Approximate values from a learned model for real and hypothetical materials (not first-principles results)

the Si₀.₅₉₃₇₅Ge₀.₂₈₁₂₅Sn₀.₁₂₅–Si₀.₇₈₁₂₅Ge₀.₁₂₅Sn₀.₀₉₃₇₅ heterointerface on Sn(001) was studied in ML-HSE06+SOC (remark: this method failed a lab check), where its VBO (first layer relative to the second layer) equals 0.1 eV. The (310) surface of Ba7In3O2 (C2) was studied in ML-r²SCAN, where its WF equals 2.3 eV. Within ML-HSE, TlCa₃Mg₅P₅S (P3m1) is found to have an E_f of -1.1 eV/atom. A single Ir ↔ Ni site swap in ScMgNiIr (Pmmm) (charge: 0) was studied in ML-r²SCAN, where its formation energy of a pair of neighbouring anti-site defects equals 0.1 eV. Within ML-r²SCAN, amorphous Co–Fe–P (74 at.% Co, 16 at.% Fe and 10 at.% P) (remark: a learned potential made the glass; the modulus is about 15% above a fully relaxed glass's) is found to have a modulus of elasticity of 157 GPa. Within ML-DD-RSH-CAM, N vacancy in SrMg2N2 (P-3m1) (remark: further charges may be stable) is found to have a (+/0) charge transition level above the VBM of 3.3 eV. Within ML-HSE06+SOC, the In₀.₆₂₅Al₀.₁₈₇₅Ga₀.₁₈₇₅As–ZnS₀.₂₅Se₀.₇₅ heterointerface on In₀.₆₈₇₅Al₀.₃₁₂₅P(001) (remark: this method failed a lab check) is found to have a VBO (first layer relative to the second layer) of 0.9 eV. Within an ML model of the study of a defect (r2SCAN, against HSE06's band edges), a nickel substitutional on sulfur in Ca₂₇Po₂S₂₅ (Immm) (remark: further charges may be stable) is found to have a defect formation energy at mid-gap under the most favorable growth conditions of 2.3 eV. Within an ML model of the study of adsorption in HSE06 (starting from r2SCAN+rVV10's structures), the (213̄0) Mg₅Zr surface (P6₃/mmc) is found to have a ΔE_C* (HSE06) of 2.1 eV. PbTeO₄ (Pca2₁) was studied in ML-r2SCAN+D4, where its ε(0) equals 25. An aluminum substitutional on silicon in Be₂SnSiAs₄ (I4̄) was studied in an ML model of the study of a defect (r2SCAN, against HSE06's band edges) (remark: further charges may be stable), where its defect formation energy at mid-gap under the most favorable growth conditions equals -0.2 eV. Within ML-r2SCAN+rVV10 with HSE06 band edges, the cubic LiBr (110)/monoclinic ZnSiO₃ (110) heterojunction is found to have a VBO (film relative to the substrate) of 1.3 eV. C₉H₁₃ClN₂O₅ (P1̄) was studied in ML-r2SCAN+rVV10, where its bulk elastic modulus equals 16 GPa. Within ML-r²SCAN, amorphous niobium silicon barium oxide (Si/(Nb+Si+Ba) = 0.3, Ba/(Nb+Si+Ba) = 0.12) (remark: a learned potential made the glass) is found to have a dielectric constant κ (static) of 14. Within ML-r2SCAN+rVV10, the ZrSe bilayer (remark: this method failed a lab check) is found to have a work of separation W_sep of 0.48 J m⁻². Within ML-r²SCAN, the (101̄7) Na₅Li₅Hf₂As₆ surface (R3m) is found to have an E_surf of 0.5 J m⁻². Within ML-r2SCAN+rVV10, amorphous Zr62Se24Ga14 oxide (remark: a learned potential made the glass) is found to have a modulus of elasticity of 101 GPa. Within ML-r²SCAN, MgW₂Pd₉ (P4/mmm) is found to have an estimated E_g of 0.0 eV. ZnGa8Ge2Pd2Au6 (Pm) was studied in ML-r²SCAN, where its ω_p equals 5.4 eV. Within ML-HSE, amorphous SiTaON (19.2 at.% Si, 13.3 at.% Ta, 59.4 at.% O and 8.1 at.% N) (remark: a learned potential made the glass) is found to have an estimated E_g including tail states of 3.9 eV. the In₀.₁₂₅Al₀.₂₅Ga₀.₆₂₅N–In₀.₁₈₇₅Al₀.₈₁₂₅N heterointerface on Al₀.₈₇₅Ga₀.₁₂₅N(101̄0) was studied in ML-HSE06+SOC (remark: this method failed a lab check), where its VBO (first layer relative to the second layer) equals 0.3 eV. amorphous Sb91La9 oxynitride with 30% N was studied in an ML model of a learned potential, where its mass density (ρ) equals 5.2 g/cm3. the (1 0 0) LiTiIrSi surface (F4̄3m) (from the bulk band edges) was studied in ML-r²SCAN, where its ionization potential equals 3.7 eV. CsKAg₄Te₂Se (P4/nmm) was studied in ML-r2SCAN+rVV10, where its CBM effective mass equals 0.22 mₑ.